ML-r²SCAN+rVV10 gives Cs3TaNb2N6 in I-42d (absolute temperature 300 K) an isotopically pure lattice thermal conductivity of 2.14 W/(m K).
ML-r2SCAN gives BeAl2SiO6 in Pnma a mean lattice thermal conductivity with one isotope of each element at 300 K by the Boltzmann equation in r2SCAN of 22.7 W/(m K).
ML-r²SCAN+rVV10 gives K6Na3AlSb4 in P6_3/mmc (absolute temperature 300 K) an isotopically pure lattice thermal conductivity of 0.81 W/(m K).
ML-r²SCAN+rVV10 predicts that CdZnTeSe in R3m has a mean lattice thermal conductivity with one isotope of each element at 300 K by the Boltzmann equation in r2SCAN of 6.4 W/(m K).